ML-r2SCAN+rVV10 with HSE06 band edges predicts that LaSe (100) [Fm-3m] on Bi2Te3 (0001) [R-3m] (remark: this method failed a lab check) has a φBn of -0.99 eV.
ML-r²SCAN predicts that hexagonal Pt2Tc3Al21Hf6Ca2 (space group No. 194) has a shear modulus G of 87 GPa.
ML-r²SCAN gives the (110) surface of TaNi3PO8 (space group Cmce) an ionisation energy of 6.30 eV.
ML-r2SCAN+rVV10 with HSE06 band edges gives the orthorhombic perovskite-type LaGaO3 (120)/Au (111) interface a φBn of 2.99 eV.
ML-r²SCAN gives the (100) face of triclinic Cr2Na2O7 (space group No. 2) a γ_surf of 0.22 J m-2.
ML-r2SCAN with hybrid band edges gives a-Ba0.6Hf0.4O1.4 in contact with GaN (remark: a learned potential made the glass; this method failed a lab check) an electron injection barrier of 1.60 eV.
ML-RPBE predicts that the (0001) surface of LaPt4Ga6 (space group P-6m2) has a DFT-RPBE adsorption energy E_ads of O of -0.67 eV.
ML-r2SCAN+U+rVV10 gives rhombohedral Ni4Sr3Se3F13 (space group No. 166) a shear modulus G of 27.5 GPa.
ML-r2SCAN+rVV10 with HSE06 band edges gives N incorporated on the S sublattice in rhombohedral Sr9As4S15 (space group No. 160) (remark: further charges may be stable) a trap level Et − Ev (0/-) of 1.16 eV.
ML-HSE06 with spin–orbit coupling predicts that In0.75Ga0.25P/In0.625Ga0.375P, (001) orientation, at the in-plane lattice constant of InP (remark: this method failed a lab check) has a valence-band offset (In0.75Ga0.25P minus In0.625Ga0.375P) of -0.06 eV.
ML-r2SCAN+rVV10 predicts that a stack of two TaS2O2 monolayers (remark: this method failed a lab check) has a separation work of 0.303 J m-2.
ML-r2SCAN+rVV10 with HSE06 band edges predicts that Fm-3m Rh(100) on I-42m Ag2BaGeS4(001) (remark: this method failed a lab check) has a φBn of 1.02 eV.